Rough figures, taken from calculations and perturbed at random

## β-Ga2O3, Mo on Ga's site
approximate HSE06 results
distance of the +2/+1 level below the conduction band: 1.24 eV

## 2H-WS2 (P63/mmc), Ta on the W site next to a W vacancy
approximate HSE06 results
depth of the -1/-2 level below the CBM: 0.77 eV

## 4H-SiC, vacant C site paired with a vacancy on the C site
approximate HSE06 results
energy of the -1/-2 transition below the conduction band bottom: 0.16 eV

## polar orthorhombic HfO2, C on O's site
approximate HSE06 results
E_C − ε(+3/+2): 2.72 eV

## wurtzite GaN, one Fe atom in place of a host Ga atom adjacent to one Be atom in place of a host Ga atom
approximate HSE06 results
E_C − ε(+1/0): 2.76 eV

## beta-Si3N4, Si-on-N substitution paired with the B-on-Si substitution at nearest-neighbour distance
approximate HSE06 results
remark: B_Si–Si_N(0) can rearrange into a lower defect; B_Si–Si_N(-2) can rearrange into a lower defect; B_Si–Si_N can rearrange into a lower defect
distance of the 0/-2 level below the conduction band: 1.51 eV

## α-Al2O3, Si substituting for Al next to a H_i interstitial
approximate HSE06 results
remark: Si_Al–H_i(-2) has rearranged away from the named sites
E_C − ε(-1/-2): 1.51 eV

## quartz (SiO2) (P3221), complex of a single O interstitial and one O atom in an interstitial position at nearest-neighbour separation
approximate HSE06 results
charge transition level (+1/0) below the conduction band minimum: 6.77 eV

## tetragonal GeO2, interstitial H immediately neighbouring the H interstitial
approximate HSE06 results
remark: at or just beyond a band edge in HSE06
charge transition level (+2/0) below the conduction band minimum: -0.13 eV

## tetragonal SrTiO3, Mg on Ti's site next to Na on Sr's site
approximate HSE06 results
remark: sensitive to the host's soft mode; the perfect host can distort, which the reference lacks; the host may rearrange around Mg_Ti–Na_Sr(-1)
E_C − ε(-1/-3): 2.53 eV

## zinc-blende GaP, Zn on the Ga sublattice in the first coordination shell of a vacant Ga site
approximate HSE06 results
remark: Zn_Ga–v_Ga(0) can rearrange into a lower defect; the host may rearrange around Zn_Ga–v_Ga(0); Zn_Ga–v_Ga(-1) can rearrange into a lower defect; the host may rearrange around Zn_Ga–v_Ga(-1); Zn_Ga–v_Ga can rearrange into a lower defect
distance of the 0/-1 level below the conduction band: 1.85 eV

## monoclinic ZrO2, Al at a Zr site
approximate HSE06 results
remark: the host may rearrange around Al_Zr(+1)
+1/0 transition level relative to the CBM (downward): 4.95 eV

## wurtzite AlN (P63mc), nearest-neighbor pair of an extra, interstitial N atom and an Y_Al substitution
approximate HSE06 results
+3/+2 thermodynamic level below the CBM: 5.4 eV

## cubic Y2O3, vacancy on the Y site beside a Ge atom occupying an Y site
approximate HSE06 results
remark: the host may rearrange around Ge_Y–v_Y(+1)
transition level below conduction band (+1/-2): 4.47 eV